These calculated values have been blurred a little, so none is exact.

This section concerns v_La-mediated Si_La diffusion in hexagonal La2O3 (2- charge state) (remark: The lowest form's or the saddle's largest moves, in the smaller cell and then in HSE06, add up to over 0.8 Å, so HSE06's value is less sure), whose upper bound to the energy barrier for migration in three dimensions in approximate DFT (r2SCAN) is 3.33 eV.
Next is Ti-site Y adjacent to Ti-site Y in anatase TiO2 (I4_1/amd) (remark: the host may rearrange around Y_Ti–Y_Ti(+2); the host may rearrange around Y_Ti(+1)), where approximate hybrid DFT (HSE06) puts the pairing energy (Fermi level at the host's own trapped hole's level, positive if bound) at -0.2 eV.
Modelling the Al0.6875Ga0.3125As0.1875Sb0.8125/Al0.4375Ga0.5625Sb interface, pseudomorphic on AlSb(001) with approximate HSE06+SOC, one finds that the band offset VBM(Al0.6875Ga0.3125As0.1875Sb0.8125) − VBM(Al0.4375Ga0.5625Sb) is -0.11 eV.
According to approximate hybrid DFT (HSE06), the pairing energy (neutral defects, positive if bound) for Al on Si's site next to C on Si's site in α-quartz SiO2 (P3221) equals 0.7 eV.
Within approximate HSE06+SOC, the impurity segregation energy from the bulk for substitutional P on Ge site 7 (3 Ti, 1 Ge and 2 Si neighbors) in plane 1 of the amorphous Ti0.50(Si,Ge)0.50/Si0.5Ge0.5 contact (wide sample 2) comes to -0.9 eV.
Question: For Al on a lattice site adjacent to Sn on a lattice site in Si, what is the lowest energy found at a separation of 4.52 Å relative to the nearest-neighbor pair (charge state -1) in approximate DFT (r2SCAN)? Answer: -0.18 eV.
Checked the approximate r²SCAN+rVV10 with HSE06 band edges band offset VBM(SnS2) − VBM(MoSe2) for MoSe2 on SnS2 (remark: this method failed a lab check: barrier for holes) and got about -1.3 eV.
The p-SBH that approximate r²SCAN with HSE06 band edges assigns to Ir on AlSb(001) (remark: this method failed a lab check: a barrier's change between two contacts on one III–V crystal; this method failed a lab check: a barrier's change between two nitrides or other such compounds on Si or Ge) is 0.2 eV.
Method: approximate r²SCAN+rVV10 with HSE06 band edges; property: band offset VBM(Cu2CdGeSe4) − VBM(Sb2Se3); structure: orthorhombic Sb2Se3 (100) with a tetragonal Cu2CdGeSe4 (001) overlayer; value: 0.50 eV.
For a system consisting of a Nb3Ga2 contact on O-terminated diamond (110) (remark: this method failed its lab check), the approximate r²SCAN with HSE06 band edges n-SBH is 3.0 eV.
Within approximate r²SCAN+rVV10 with HSE06 band edges, the n-SBH for P4/mmm TiAl(001) on Pna21 BiInO3(100) (remark: this method failed a lab check: a barrier's change between two metals on one substrate) comes to about 1.96 eV.
Note that the approximate hybrid DFT (HSE06) pairing energy (neutral defects, positive if bound) for Zr-site Ca adjacent to O-site Cl in monoclinic ZrO2 (P2_1/c) (remark: the host may rearrange around Ca_Zr(0)) is 4.6 eV.
Applied to interstitial P in the amorphous film of an a-Ti0.50Si0.50/Si contact (site 2, 1 Ti and 4 Si neighbors, sample 1), approximate r²SCAN (VASP, relaxed) gives the impurity segregation energy from the bulk as -0.36 eV.
